Estimates for ideal, clean interfaces

With ML-estimated r²SCAN+rVV10, we obtain for Cmc21 Ca3Ti2O7(100) on Pnma Sb2Se3(100) a work of separation of 0.35 J m⁻².

With ML-estimated r²SCAN+rVV10, we obtain for WC(10-10) on top of TaS3(10-2) a work of separation of 0.73 J m⁻².

Calculations on Pd7Se2(100) on top of Li2O(111) with ML-estimated r²SCAN+rVV10 (remark: this method failed a lab check: work of separation) yield a work of separation of 0.71 J m⁻².

Calculations on TaSe3(001) on top of MgO(100) with ML-estimated r²SCAN+rVV10 (remark: this method failed a lab check: work of separation) yield a work of separation of 0.37 J m⁻².

With ML-estimated r²SCAN+rVV10, we obtain for TaGe2(0001) on top of Au(111) a work of separation of 2.46 J m⁻².

Calculations on LaMg2(111) on top of CuAlSe2(101) with ML-estimated r²SCAN+rVV10 (remark: this method failed a lab check: work of separation) yield a work of separation of 1.61 J m⁻².

Calculations on LaCuO3(01-12) on top of Pt3Si(10-1) with ML-estimated r²SCAN+rVV10 yield a work of separation of 3.32 J m⁻².

With ML-estimated r²SCAN+rVV10, we obtain for Zr(10-10) on top of GdSb(100) a work of separation of 2.61 J m⁻².

With ML-estimated r²SCAN+rVV10, we obtain for P4/mmm MnPt(101) on R3m MoS2(0001) (remark: this method failed a lab check: work of separation) a work of separation of 0.95 J m⁻².

Calculations on KBr(110) on top of Sr3BiN(110) with ML-estimated r²SCAN+rVV10 yield a work of separation of 0.44 J m⁻².

With ML-estimated r²SCAN+rVV10, we obtain for ScPt(111) on top of CsCl(110) (remark: this method failed a lab check: work of separation) a work of separation of 0.71 J m⁻².

With ML-estimated r²SCAN+rVV10, we obtain for Nb(110) on top of LuIr2(100) a work of separation of 4.46 J m⁻².

With ML-estimated r²SCAN+rVV10, we obtain for Pm-3m LaZn(110) on Pm-3n Nb3Ge(100) a work of separation of 2.71 J m⁻².

With ML-estimated r²SCAN+rVV10, we obtain for Pd4S(110) on top of FePt(001) a work of separation of 4.14 J m⁻².

With ML-estimated r²SCAN+rVV10, we obtain for the Tl(0001)/YTaO4(010) (M′-fergusonite type) interface (remark: this method failed a lab check: a work of adhesion's change between two substrates) a work of separation of 0.48 J m⁻².

With ML-estimated r²SCAN+rVV10, we obtain for BaMoO3(110) on top of perovskite CaSnO3(001) (remark: this method failed a lab check: work of separation) a work of separation of 2.94 J m⁻².

With ML-estimated r²SCAN+rVV10, we obtain for Cr2AlC(0001) on top of CaCd2As2(0001) (remark: this method failed a lab check: work of separation) a work of separation of 2.46 J m⁻².

Calculations on TaIr3(100) on top of AlInN2(100) [wurtzite (11-20)] with ML-estimated r²SCAN+rVV10 (remark: this method failed a lab check: work of separation) yield a work of separation of 4.48 J m⁻².

Calculations on Pnma Ir3Si4(100) on P43212 Y2Ge2O7(100) with ML-estimated r²SCAN+rVV10 (remark: this method failed a lab check: work of separation) yield a work of separation of 1.94 J m⁻².

Calculations on VRh3(110) on top of La3TaO7(001) with ML-estimated r²SCAN+rVV10 (remark: this method failed a lab check: work of separation) yield a work of separation of 2.59 J m⁻².

With ML-estimated r²SCAN+rVV10, we obtain for Pm-3m ScAl3(100) on Fm-3m Ag(110) a work of separation of 2.13 J m⁻².

Calculations on Fd-3m ZnGa2O4(111) on P63/mmc K3P(10-10) with ML-estimated r²SCAN+rVV10 yield a work of separation of 2.32 J m⁻².

Calculations on LiTl(110) on top of TaNi2(001) with ML-estimated r²SCAN+rVV10 yield a work of separation of 2.64 J m⁻².

With ML-estimated r²SCAN+rVV10, we obtain for the Al(111)/W-terminated WC(0001) (tungsten carbide type) interface (remark: this method has passed no lab check, and failed one on pairs that react) a work of separation of 4.39 J m⁻².